Surrogate-model predictions

At the ML-r²SCAN+rVV10 level, Imm2 Cu2GeTe3(121) on Pnma SnSe(100) (remark: this method failed a lab check: work of separation) shows a work of separation of 0.34 J m⁻². According to ML-r²SCAN+rVV10, cubic Mo (100)/cubic CdSe (100) (remark: this method failed a lab check: work of separation) has a work of separation of 2.39 J m⁻². At the ML-r²SCAN+rVV10 level, cubic HfN (100)/tetragonal RuO2 (101) shows a work of separation of 3.57 J m⁻². According to ML-r²SCAN+rVV10, hexagonal Pd2Si (0001)/rhombohedral CsICl2 (01-12) (remark: this method failed a lab check: work of separation) has a work of separation of 0.54 J m⁻².